These calculated values have been blurred a little, so none is exact.

With exchange and correlation described by approximate HSE06, the conduction-band edge of GaP above that of Si for the GaP-on-Si(001) heterojunction is about 0.50 eV.
According to approximate r²SCAN, the conduction-band edge of In₀.₅Ga₀.₅P above that of GaAs for the interface of In0.5Ga0.5P on GaAs(001) equals about 0.13 eV.
Approximate HSE06 | the In₀.₅Al₀.₅As/In₀.₅Ga₀.₅As(001) interface | conduction-band edge of In₀.₅Al₀.₅As above that of In₀.₅Ga₀.₅As | about 0.59 eV
[approximate HSE06] The conduction-band edge of Ge above that of Si for the junction formed by a layer of Ge on (001)-oriented Si is about 0.24 eV.
Approximate r²SCAN predicts the conduction-band edge of Al₀.₅Ga₀.₅As above that of GaAs for the interface of Al0.5Ga0.5As on GaAs(001) to be about 0.2 eV.
For the interface of Si0.5Ge0.5 on Ge(001) (remark: the alloy is an ordered stand-in), the approximate HSE06 conduction-band edge of Si₀.₅Ge₀.₅ above that of Ge is about -0.4 eV.
Applied to the In₀.₅Al₀.₅As/In₀.₅Ga₀.₅As(001) interface, approximate r²SCAN gives the conduction-band edge of In₀.₅Al₀.₅As above that of In₀.₅Ga₀.₅As as 0.70 eV.
